Machine-learning estimates, not calculations

Q: What does ML-estimated r2SCAN+rVV10 give for cubic K₂SnCl₆ (111)/tetragonal TbPO₄ (100)?
A: The separation work is 0.55 J/m2.